Rough figures, taken from calculations and perturbed at random.

Note that the approximate r²SCAN+rVV10 with HSE06 band edges barrier height for electrons going from AlInN2 to ZnS for AlInN2(100) [wurtzite (11-20)] covered by cubic ZnS(110) is 0.38 eV.
This section concerns Sr2B2O5(001) covered by CaZrO3(100), whose barrier height for electrons going from Sr2B2O5 to CaZrO3 in approximate r²SCAN+rVV10 with HSE06 band edges is about 0.0 eV.
According to approximate r²SCAN+rVV10 with HSE06 band edges, the barrier height for electrons going from MgSiAs2 to Al6Ge5 for R-3c Al6Ge5(10-11) on I-42d MgSiAs2(100) equals -0.39 eV.
According to approximate r²SCAN+rVV10 with HSE06 band edges, the barrier height for electrons going from LaTaO4 to Y2MoO6 for LaTaO4(100) covered by Y2MoO6(010) equals -1.58 eV.
Turning to cubic ZnS(110) covered by GaSb(110), the approximate r²SCAN+rVV10 with HSE06 band edges barrier height for electrons going from ZnS to GaSb amounts to -1.02 eV.
With exchange and correlation described by approximate r²SCAN+rVV10 with HSE06 band edges, the barrier height for electrons going from Pb3O4 to BaTiSi3O9 for Pb3O4(110) covered by BaTiSi3O9(0001) is about 2.01 eV.
Q: What is the approximate r²SCAN+rVV10 with HSE06 band edges barrier height for electrons going from BeO to AlSb for F-43m AlSb(110) on P63mc BeO(11-20)? A: -3.61 eV.
Question: For RbSmO2(0001) covered by t-HfO2(101) (remark: 4f levels left out), what is the barrier height for electrons going from RbSmO2 to HfO2 in approximate r²SCAN+rVV10 with HSE06 band edges? Answer: -3.5 eV.
Question: For BeTe(110) covered by MoSe2(0001), what is the barrier height for electrons going from BeTe to MoSe2 in approximate r²SCAN+rVV10 with HSE06 band edges? Answer: -0.8 eV.
The barrier height for electrons going from Ba3P14 to La2O2Se for P-3m1 La2O2Se(01-11) on P21/c Ba3P14(10-1), according to approximate r²SCAN+rVV10 with HSE06 band edges, is about 0.82 eV.
For a system consisting of rhombohedral MoS2(0001) covered by SrHCl(001), the approximate r²SCAN+rVV10 with HSE06 band edges barrier height for electrons going from MoS2 to SrHCl is about 2.6 eV.
Density functional theory with approximate r²SCAN+rVV10 with HSE06 band edges puts the barrier height for electrons going from WS2 to ZnF2 for P42/mnm ZnF2(101) on P63/mmc WS2(0001) at about 0.9 eV.
For Ba3P4(110) covered by ZnTe(100), the approximate r²SCAN+rVV10 with HSE06 band edges barrier height for electrons going from Ba3P4 to ZnTe is about 0.92 eV.
Next is TiNb3O6(11-20) covered by CaMoO4(101), where approximate r²SCAN+rVV10 with HSE06 band edges puts the barrier height for electrons going from TiNb3O6 to CaMoO4 at about 1.63 eV.
With the approximate r²SCAN+rVV10 with HSE06 band edges functional, the barrier height for electrons going from CdS to MoSe2 for P63/mmc MoSe2(0001) on F-43m CdS(110) works out to about 0.46 eV.
This section concerns AlP(110) covered by AgAuF4(110), whose barrier height for electrons going from AlP to AgAuF4 in approximate r²SCAN+rVV10 with HSE06 band edges is about -0.33 eV.
For MgNb2O6(100) covered by LiNbO2(0001), the approximate r²SCAN+rVV10 with HSE06 band edges barrier height for electrons going from MgNb2O6 to LiNbO2 is 1.35 eV.
